Surrogate-model predictions for real and hypothetical materials:

Cs6TlGaSb4 (space group No. 2), absolute temperature 300 K by ML-r²SCAN+rVV10 → lattice thermal conductivity without isotope scattering 0.243 W m-1 K-1
Zn3Sn2P4Te (space group No. 119), temperature: 300 by ML-r²SCAN+rVV10 → average lattice thermal conductivity κL at room temperature without isotope scattering (Boltzmann transport equation, r2SCAN) 21.5 W m-1 K-1
V5GaGeWO14 (space group P-62m), at 300 K by ML-r²SCAN+U → lattice thermal conductivity without isotope scattering 10.7 W m-1 K-1
K10Fe3Hg2Se10 (space group No. 72), temperature: 300 by ML-r²SCAN+rVV10 → average lattice thermal conductivity κL at room temperature without isotope scattering (Boltzmann transport equation, r2SCAN) 0.54 W m-1 K-1
Ba2SiSn2S8 (space group No. 13) by ML-DFT-r2SCAN → average lattice thermal conductivity κL at room temperature without isotope scattering (Boltzmann transport equation, r2SCAN) 0.74 W m-1 K-1
Cu2ZnSiTe4 (space group No. 31), absolute temperature 300 K by ML-DFT-r2SCAN → lattice thermal conductivity without isotope scattering 7.6 W m-1 K-1
KGaCdSe3 (space group C2) by ML-r²SCAN+rVV10 → average lattice thermal conductivity κL at room temperature without isotope scattering (Boltzmann transport equation, r2SCAN) 0.76 W m-1 K-1
CsLiGa6HgTe11 (space group No. 147), temperature: 300 by ML-DFT-r2SCAN → average lattice thermal conductivity κL at room temperature without isotope scattering (Boltzmann transport equation, r2SCAN) 0.46 W m-1 K-1
PrSiCl7 (space group No. 218), absolute temperature 300 K by ML-DFT-r2SCAN → lattice thermal conductivity without isotope scattering 0.50 W m-1 K-1
GaO (space group No. 12), absolute temperature 300 K by ML-r²SCAN+rVV10 → lattice thermal conductivity without isotope scattering 23.1 W m-1 K-1
Ba2YFe2BO8 (space group No. 14), absolute temperature 300 K by ML-r²SCAN+U → lattice thermal conductivity without isotope scattering 1.79 W m-1 K-1
SrHf4N6 (space group No. 12), absolute temperature 300 K by ML-DFT-r2SCAN → lattice thermal conductivity without isotope scattering 7.0 W m-1 K-1
Sr4Ca9Cd4O17 (space group P4/mmm), at 300 K by ML-DFT-r2SCAN → lattice thermal conductivity without isotope scattering 5.5 W m-1 K-1
CaSnIrO6 (space group No. 163), absolute temperature 300 K by ML-DFT-r2SCAN → lattice thermal conductivity without isotope scattering 7.3 W m-1 K-1
Li2InGaO4 (space group No. 164) by ML-DFT-r2SCAN → average lattice thermal conductivity κL at room temperature without isotope scattering (Boltzmann transport equation, r2SCAN) 7.3 W m-1 K-1
In4Ge3Te6PdS4 (space group P2/c), at 300 K by ML-DFT-r2SCAN → lattice thermal conductivity without isotope scattering 1.04 W m-1 K-1
ScZr3N5 (space group No. 12), absolute temperature 300 K by ML-DFT-r2SCAN → lattice thermal conductivity without isotope scattering 9.7 W m-1 K-1
Hg2GePoO6 (space group No. 163) by ML-DFT-r2SCAN → average lattice thermal conductivity κL at room temperature without isotope scattering (Boltzmann transport equation, r2SCAN) 2.16 W m-1 K-1
Pb4Zr3TiO12 (space group R3c) by ML-DFT-r2SCAN → average lattice thermal conductivity κL at room temperature without isotope scattering (Boltzmann transport equation, r2SCAN) 1.38 W m-1 K-1
Pb(AsF6)F (space group No. 2), absolute temperature 300 K by ML-DFT-r2SCAN → lattice thermal conductivity without isotope scattering 0.79 W m-1 K-1
Cs2Pb2USe6 (space group No. 12), absolute temperature 300 K by ML-DFT-r2SCAN → lattice thermal conductivity without isotope scattering 0.65 W m-1 K-1
Fr6Bi2Se3S3 (space group No. 1), temperature: 300 by ML-r²SCAN+rVV10 → average lattice thermal conductivity κL at room temperature without isotope scattering (Boltzmann transport equation, r2SCAN) 0.240 W m-1 K-1
Cd7Se2S5O6 (space group No. 7) by ML-DFT-r2SCAN → average lattice thermal conductivity κL at room temperature without isotope scattering (Boltzmann transport equation, r2SCAN) 0.82 W m-1 K-1
NaMg4As3 (space group No. 166), temperature: 300 by ML-DFT-r2SCAN → average lattice thermal conductivity κL at room temperature without isotope scattering (Boltzmann transport equation, r2SCAN) 1.92 W m-1 K-1